Surrogate-model predictions

Within surrogate r²SCAN+rVV10, Fe4N(111) deposited on IrO2(101) is found to have a work of separation of 4.81 J m-2.
TaSi2(10-10) deposited on WP2(010) was studied in surrogate r²SCAN+rVV10, where its work of separation equals 2.92 J m-2.
Within surrogate r²SCAN+rVV10, CoGa3(100) deposited on TlInTe2(211) (remark: this method failed a lab check: work of separation) is found to have a work of separation of 0.92 J m-2.
Within surrogate r²SCAN+rVV10, NaInSe2(10-11) deposited on Ge(100) is found to have a work of separation of 0.93 J m-2.
Within surrogate r²SCAN+rVV10, NdAlO3(10-14) deposited on polar orthorhombic ZrO2(110) is found to have a work of separation of 2.61 J m-2.
Cu2SnTe3(010) deposited on ZnCl2(100) was studied in surrogate r²SCAN+rVV10 (remark: this method failed a lab check: work of separation), where its work of separation equals 0.54 J m-2.
Within surrogate r²SCAN+rVV10, Pm-3m RbGeI3(100) on Fddd RuGa2(111) is found to have a work of separation of 0.74 J m-2.
Within surrogate r²SCAN+rVV10, Ni(001) deposited on TaSi2(10−11) (remark: this method has passed no lab check, and failed one on pairs that react) is found to have a work of separation of 4.68 J m-2.
Within surrogate r²SCAN+rVV10, SrSi6N8(010) deposited on rhombohedral Ga2O3(01-12) is found to have a work of separation of 2.16 J m-2.
Within surrogate r²SCAN+rVV10, Cmcm BaPdS2(010) on I41/a SrMoO4(101) is found to have a work of separation of 0.89 J m-2.
Fd-3m MgSc2S4(110) on Cc Cu2SiS3(010) was studied in surrogate r²SCAN+rVV10, where its work of separation equals 0.73 J m-2.
Within surrogate r²SCAN+rVV10, Ta5Si3(110) deposited on SiO2(100) (P41212) (remark: this method failed a lab check: work of separation) is found to have a work of separation of 2.74 J m-2.